Estimates for ideal, clean interfaces

Q: What does ML-predicted r2SCAN+rVV10 give for the In (110) [I4/mmm]/Hf2Te (001) [C2/m] interface?
A: The W_sep is 1.04 J m-2.

Q: What does ML-predicted r2SCAN+rVV10 give for an Ir (111)/rock salt-type VN (110) stack (remark: this method has passed no lab check, and failed one on pairs that react)?
A: The W_sep is 3.65 J m-2.

Task: estimate the ML-predicted r2SCAN+rVV10 result for the MgWO4 (010) [P2/c]/CoF2 (100) [P42/mnm] interface.
Answer: W_sep 0.67 J m-2

Q: What does ML-predicted r2SCAN+rVV10 give for the Hf2Te (001) [C2/m]/Cr2AlC (0001) [P63/mmc] interface?
A: The W_sep is 2.71 J m-2.

Q: What does ML-predicted r2SCAN+rVV10 give for the Ni3N (0001) [P6322]/Cu2WS4 (001) [I-42m] interface (remark: this method failed a lab check: work of separation)?
A: The W_sep is 1.71 J m-2.

Q: What does ML-predicted r2SCAN+rVV10 give for R3m NiS(02-21) on Pm-3m CoAl(111)?
A: The W_sep is 3.28 J m-2.

Task: estimate the ML-predicted r2SCAN+rVV10 result for Aem2 Ta3S2(010) on P63/mmc NiAs(10-11).
Answer: W_sep 0.91 J m-2

Q: What does ML-predicted r2SCAN+rVV10 give for the CaCd2P2 (10-11) [P-3m1]/SiSe2 (010) [Ibam] interface?
A: The W_sep is 0.3 J m-2.